Machine-learning estimates, not calculations

With surrogate r2SCAN+rVV10, we obtain for B$_6$As(10-11) [R-3m] covered by RuSb$_2$(010) [Pnnm] a work of separation of 1.64 J/m².

With surrogate r2SCAN+rVV10, we obtain for YSi$_2$(10-10) [P6/mmm] covered by CuAl(001) [C2/m] a work of separation of 3.06 J/m².

With surrogate r2SCAN+rVV10, we obtain for Pm-3n Mo3Ga(110) on R-3 BaSnF6(01-12) (remark: this method failed a lab check: work of separation) a work of separation of 2 J/m².

With surrogate r2SCAN+rVV10, we obtain for CoSi$_2$(110) [Fm-3m] covered by CuAu$_3$(100) [Pm-3m] a work of separation of 2.98 J/m².

With surrogate r2SCAN+rVV10, we obtain for a Ca(001) coating on RhSi(110) (FeSi structure) (remark: this method has passed no lab check, and failed one on pairs that react) a work of separation of 2.34 J/m².

Calculations on AlTaO$_4$(010) [Pbcn] covered by ZnV$_2$O$_6$(001) [C2/m] with surrogate r2SCAN+rVV10 yield a work of separation of 1.62 J/m².

With surrogate r2SCAN+rVV10, we obtain for Ba$_4$Sb$_2$O(001) [I4/mmm] covered by CaF$_2$(110) [Fm-3m] a work of separation of 0.42 J/m².

With surrogate r2SCAN+rVV10, we obtain for F-43m InSb(111)A on R-3m Sr3P2O8(0001) a work of separation of 0.52 J/m².